Machine-learning estimates, not calculations

| crystal | method | remark | work of separation [J/m²] |
|---|---|---|---|
| cubic TiRu(110)/trigonal CaCd2As2(0001) | ML-r2SCAN+rVV10 | this method failed a lab check: work of separation | 1.89 |
| β-Co(110)/rhombohedral GeTe(11-20) | ML-r2SCAN+rVV10 | this method failed a lab check: work of separation | 2.59 |
| orthorhombic Nb2B3(010)/cubic PbTe(100) | ML-r2SCAN+rVV10 | this method failed a lab check: work of separation | 2.04 |
| I-42d MgSiAs2(001) on F-43m GaSb(110) | ML-r2SCAN+rVV10 | - | 0.73 |
| P-3m1 Tm2O2S(0001) on P3121 AlAsO4(0001) | ML-r2SCAN+rVV10 | - | 1.33 |
| cubic TbHg(100)/tetragonal NbRu(101) | ML-r2SCAN+rVV10 | - | 3.23 |
| tetragonal Sn(100)/α-CaF2(111) | ML-r2SCAN+rVV10 | this method failed a lab check: work of separation | 0.3 |
| hexagonal TiSe(10-10)/monoclinic BiO2(11-1) | ML-r2SCAN+rVV10 | this method failed a lab check: work of separation | 4.17 |
| face-centered cubic Pd(110)/orthorhombic Pd2B(101) | ML-r2SCAN+rVV10 | - | 3.98 |
| Pbam Ru5Si3(010) on P4/mmm TaRu(111) | ML-r2SCAN+rVV10 | - | 5.63 |
| I4/mmm TiGa3(112) on R-3m Y2C(0001) | ML-r2SCAN+rVV10 | - | 2.53 |
| 1T-PtTe2(0001)/face-centered cubic Pt(111) | ML-r2SCAN+rVV10 | - | 2.03 |